TiSnF<sub>6</sub> (P2/c) | ML-PBE0 | high-frequency dielectric constant: 2.80
SiVO2(SeO3)F (Pbca), N on O's site | ML-DD-RSH-CAM (remark: further charges may be stable) | charge-state transition level (0/-) referenced to the VBM: 3.33 eV
Rh(001) on TiO2-ended BaTiO3(001) (cubic perovskite structure) | ML-r2SCAN+rVV10 with HSE06 band edges | n-SBH: 0.39 eV
Ba<sub>3</sub>Pt<sub>4</sub>Al<sub>4</sub> (Cmcm) | ML-r2SCAN | B<sub>0</sub>: 70 GPa
glassy Se-Si-Sb (26 at.% Si and 10 at.% Sb, balance Se) | ML-r2SCAN+D3 (remark: a learned potential made the glass) | predicted energy gap excluding band tails: 2.15 eV
HfWO<sub>4</sub> (I4<sub>1</sub>md), (100) surface plane, from the bulk band edges | ML-HSE06 | ionization potential: 4.96 eV
thallous nitrate (R-3) | ML-r2SCAN+rVV10 | predicted E<sub>gap</sub>: 2.98 eV
Li<sub>3</sub>TaO<sub>4</sub> (001) covered by ScAl<sub>3</sub> (100) | ML-r2SCAN+rVV10 with HSE06 band edges (remark: this method failed a lab check) | n-SBH: 1.47 eV
In0.8125Ga0.1875As0.4375P0.5625/In0.6875Al0.0625Ga0.25As0.75P0.25 on InAs(001) | ML-HSE06 + SOC (remark: this method failed a lab check) | conduction band offset ΔE<sub>c</sub> (positive if lower in In<sub>0.8125</sub>Ga<sub>0.1875</sub>As<sub>0.4375</sub>P<sub>0.5625</sub>): -0.06 eV
Ca2MgMoO6 (Fm-3m), (210) surface | ML-r2SCAN | ionization potential: 5.53 eV
HgS<sub>2</sub> (Pnnm), missing mercury atom (VHg) | ML-HSE06 (remark: further charges may be stable) | charge-state transition level (+/0) referenced to the VBM: 0.07 eV
BeZn<sub>2</sub>Ga<sub>3</sub>Se<sub>6</sub> (P3) | ML-r2SCAN+rVV10 | predicted E<sub>gap</sub>: 1.48 eV